Approximate values: calculated results with some random noise added.

Property: separation work; system: Pm3̄m YPd₃(111)/C2/c Ta₂O₅(100) (remark: this method failed a lab check: work of separation); approximate r²SCAN+rVV10 value: 1.5 J/m².
If approximate r²SCAN+rVV10 is used for Ag(111) on top of NbN(001), the resulting ideal work of separation (W_sep) is about 1.76 J/m².
[approximate r²SCAN+rVV10] The separation work for Pm-3m TbHg(110) on Cmcm TiSi2(021) is about 2.69 J/m².
If approximate r²SCAN+rVV10 is used for P6/mmm SrAg₅(112̄1)/P4̄2₁c Pd₄S(100), the resulting separation work is 2.58 J/m².
The separation work obtained with approximate r²SCAN+rVV10 for Fm3̄m MgO(100)/P4̄3n Ag₃PO₄(100) is 0.8 J/m².
Density functional theory with approximate r²SCAN+rVV10 puts the separation work for P4̄m2 AlInP₂(100) [zincblende (110)]/Fm3̄m K₂PtCl₆(110) at 0.78 J/m².
With approximate r²SCAN+rVV10, the separation work for Pnnm PtGe₂(101)/F4̄3m ScPdSb(100) (remark: this method failed a lab check: work of separation) is about 1.70 J/m².
Q: What is the approximate r²SCAN+rVV10 separation work for I4/mmm WSi₂(101)/Fd3̄m MgCu₂(111)? A: 3.50 J/m².
The separation work that approximate r²SCAN+rVV10 assigns to F-43m InP(111)B on P-3m1 Ge2Sb2Te5(0001) is 0.3 J/m².
Approximate r²SCAN+rVV10 puts the ideal work of separation (W_sep) for Pd(001) on top of HfGeO₄(001) (remark: this method failed a lab check: a work of adhesion's change between two substrates) at about 1.1 J/m².
Approximate r²SCAN+rVV10 | Al(001) on top of C49-type TiSi₂(010) | ideal work of separation (W_sep) | about 2.32 J/m²
With exchange and correlation described by approximate r²SCAN+rVV10, the separation work for Cmcm TiSi₂(021)/Cmcm Pd₃S(001) is about 3.08 J/m².
For Im3̄m Fe(110)/Ia3̄ La₂O₃(110) (remark: this method failed a lab check: work of separation), the separation work expected from approximate r²SCAN+rVV10 is about 1.1 J/m².
This section concerns I4₁/amd YSi₂(103)/P2₁ Te₂O₅(100) (remark: this method failed a lab check: work of separation), whose separation work in approximate r²SCAN+rVV10 is 3.10 J/m².
